Estimates, from a fitted model

ML-estimated fundamental band gap [eV]
Ta2Cu0.7Zn0.3O6: 2.46
K3LaP2O8: 7.59
K4As5PbS11: 1.95
PO2: 6.58
Nb4GeO8: 0.58
InAsS: 1.23
Cu3Sn6O10Br: 1.68
Cs6Rb3La2I15: 4.29
In0.65Ga0.35Sb: 0.29
KLiO: 4.05
Yb2TiO5: 3.92
Tl2Ge2Se4S: 1.77
Li2Bi2GeSe6 (Cc): 1.02
Cs3Hf2AsSe11: 1.64
Li5Sm2Bi3S3O7: 2.15
ZnTe4Bi2: 0.37
Ti0.75Si0.25O2: 3.35
Sr2CaTaNO4: 3.14
Ba2ZnO2Cu2Se2: 2.17
Er0.95Ce0.05FeO3: 2.04
Ag5As(Se2Cl)2: 1.70
GdBi3S6: 0.93
AgInS4Zn2 (I-42m): 2.26
I2O7: 3.11